# Neural-network predictions for real and hypothetical materials

When NaEu(PO4)2 [#12] is calculated with ML-r2SCAN+U, the density of states effective mass of holes is 5.2 m₀.